Rough figures, taken from calculations and perturbed at random.

System: a Ge vacancy defect next to a F substitutional on O in argutite (germanium dioxide) (remark: F_O–v_Ge can rearrange into a lower defect); functional: approximate r2SCAN; lowest calculated energy vs. the NN pair (charge -3, separation 3.35 Å): 1.38 eV.
We report the approximate r2SCAN with HSE06 band edges Φ<sub>Bp</sub> for Au<sub>3</sub>Zn on AlGaN<sub>2</sub>(000-1) (remark: this method failed its lab check) as about 1.49 eV.
Applied to TaN(10-10) (P-62m) on γ-Li<sub>3</sub>PO<sub>4</sub>(100) (remark: this method failed a lab check: a barrier's change between two metals on one substrate), approximate r2SCAN+rVV10 with HSE06 band edges gives the Φ<sub>Bn</sub> as about 2.40 eV.
Within approximate HSE06, the binding energy E<sub>b</sub> (Fermi level in the middle of the gap, positive if bound) for a substitutional Te atom next to a substitutional Se atom in diamond cubic silicon comes to 1.13 eV.
The value we adopt for the approximate r2SCAN vacancy formation energy of diffusion of the Re<sub>Mo</sub>-Vac<sub>Mo</sub> complex in bcc molybdenum is 2.84 eV.
Note that the approximate HSE06 (-1/-3) level relative to the valence band maximum for a Zr vacancy defect next to a P substitutional on Si in zircon-type ZrSiO<sub>4</sub> (remark: P_Si–v_Zr can rearrange into a lower defect) is about 1.5 eV.
Approximate r2SCAN (Ansatz, on a learned potential's structure, grain ang: 18, mesh ang: 44, relaxed ang: 12) predicts the segregation energy per defect for the S-doped Rh Σ13(134) GB (interstitial site 3) to be about -2.6 eV.
At the approximate HSE06 level, the binding energy E<sub>b</sub> (neutral pair from neutral constituents, positive if bound) for a La substitutional on Hf next to a La substitutional on Hf in ordered Hf<sub>0.5</sub>Zr<sub>0.5</sub>O<sub>2</sub> (Pc, #7, ordered alloy) (remark: the host may rearrange around La_Hf–La_Hf(0); La_Hf–La_Hf can rearrange into a lower defect) is about 0.1 eV.
The approximate r2SCAN+rVV10 with HSE06 band edges value of the CBO (PtS<sub>2</sub> − HfS<sub>2</sub>) for PtS2 on HfS2 is 0.7 eV.
Note that the approximate HSE06 with spin–orbit coupling VBO (Al<sub>0.1875</sub>Ga<sub>0.8125</sub>As − In<sub>0.125</sub>Al<sub>0.75</sub>Ga<sub>0.125</sub>As) for Al0.1875Ga0.8125As/In0.125Al0.75Ga0.125As on Al0.1875Ga0.8125As(001) is about 0.15 eV.
In the case of In incorporated on Ge or Si sites at the boundary between the Si<sub>0.75</sub>Ge<sub>0.25</sub> layer and the underlying Si(001) (0.84×10¹⁴/cm²) (remark: the alloy is an ordered stand-in), the segregation energy relative to bulk silicon from approximate r2SCAN is about -0.05 eV.
Based on approximate r2SCAN (VASP, on a learned potential's structure, mesh ang: 48), the segregation energy per defect for a Σ = 17 (223) CSL boundary in copper whose large-volume site is occupied by a substitutional sulfur impurity is estimated at about -0.23 eV.
As for O<sub>i</sub> diffusion in β-silicon nitride (q = -2), the upper bound on the 3D migration barrier with approximate r2SCAN comes out at 2.44 eV.
The entry for a Hf vacancy defect next to a F substitutional on O in ferroelectric orthorhombic hafnium oxide (remark: the host may rearrange around F_O–v_Hf(0); F_O–v_Hf can rearrange into a lower defect; v_Hf(0) can rearrange into a lower defect; the host may rearrange around v_Hf(0); v_Hf can rearrange into a lower defect) records the approximate HSE06 binding energy E<sub>b</sub> (neutral pair from neutral constituents, positive if bound) as about 4.53 eV.
Going by approximate HSE06, the binding energy E<sub>b</sub> (neutral pair from neutral constituents, positive if bound) for Ga on Zn's site next to N on O's site in InGaZnO4 (P2/m, an ordered alloy) should be 1.68 eV.
The short answer is that the approximate r2SCAN solute–vacancy pair binding energy (negative = repulsive) for diffusion of the In<sub>Mo</sub>-Vac<sub>Mo</sub> complex in bcc molybdenum is about 0.60 eV.
The value we adopt for the approximate HSE06 (0/-1) level's depth below the conduction band minimum of a Mg substitutional on Si next to an Al substitutional on Si in β-silicon nitride (P6<sub>3</sub>/m, #176) is 5.29 eV.
